# Predictions of a model fitted to DFT for possibly hypothetical materials (not simulated directly)

| Formula | Symmetry | Functional | Elastic modulus c13 [GPa] |
|---|---|---|---|
| Mg2Nb4Cu2B | P-3 | ML-r2SCAN | 81 |
| Cu₂Pt(NH₃)₂(CN)₆ | P3̄m1, no. 164 | ML-r2SCAN+rVV10 | 20 |
| ZrPt₄Zn₃ | Pmma, no. 51 | ML-r2SCAN | 148 |
| LiNi₂B₂ | P4/mbm, no. 127 | ML-r2SCAN | 134 |
| Sr₅Zn₂Ge | P4̄, no. 81 | ML-r2SCAN | 17 |
| Bi3Al2CrO9 | P-3m1 | ML-r2SCAN+U | 108 |
| Zr₂Cu₂GeSiSb₂ | P4̄m2, no. 115 | ML-r2SCAN | 76 |
| NbCuPt | Imm2, no. 44 | ML-r2SCAN | 141 |
| Ca₂BaPtO₆ | C2/m, no. 12 | ML-r2SCAN+U | 75 |
| Zn₂PtRh₂ | Cmcm, no. 63 | ML-r2SCAN | 165 |
| Ca10Pb3Bi3 | P-62m | ML-r2SCAN+rVV10 | 15 |
| Sr₂Rh₃Ge | R3̄m, no. 166 | ML-r2SCAN | 76 |
| Zr₄CoPd₃ | P4̄m2, no. 115 | ML-r2SCAN | 119 |
| RbCrRu2O6 | C2/c | ML-r2SCAN+U | 40 |
| Bi₂GaZrVO₉ | P1, no. 1 | ML-r2SCAN+rVV10 | 50 |
| MnRu₂Al₃ | P4/mmm, no. 123 | ML-r2SCAN | 112 |
| Tl₂BaTa₂O₇ | I4/mmm, no. 139 | ML-r2SCAN | 44 |
| Dy₃Y₂Se₇ | C2/m, no. 12 | ML-r2SCAN | 45 |
| BaCa₅Mg₆ | Cmmm, no. 65 | ML-r2SCAN | 20 |
| Mg3Sc3Zn3PdPt | P3m1 | ML-r2SCAN | 51 |
| BiScSe₃ | Cmcm, no. 63 | ML-r2SCAN+rVV10 | 34 |
| Y₂RhZn₁₆ | R3m, no. 160 | ML-r2SCAN | 59 |
| Pd₄Bi | I4/m, no. 87 | ML-r2SCAN | 130 |
| NiGeF₆ | R3̄, no. 148 | ML-r2SCAN+U | 31 |
| Ba₂PdSn₃ | Fmmm, no. 69 | ML-r2SCAN | 29 |
| SrTi₁₀Al₇Ag₂Ir₈ | P6₃mc, no. 186 | ML-r2SCAN | 99 |
| C₄H₁₀I₃SZr | P1̄, no. 2 | ML-r2SCAN+rVV10 | 5 |
| TiCoZnSb₂ | Cm, no. 8 | ML-r2SCAN+rVV10 | 55 |
| Si2P7 | C2/m | ML-r2SCAN | 7 |
| CuAu₂F₁₂ | C2/c, no. 15 | ML-r2SCAN | 22 |
| Sc2InNBi | P4/mmm | ML-r2SCAN | 54 |
| ZnGeSbAs | R3m, no. 160 | ML-r2SCAN+rVV10 | 31 |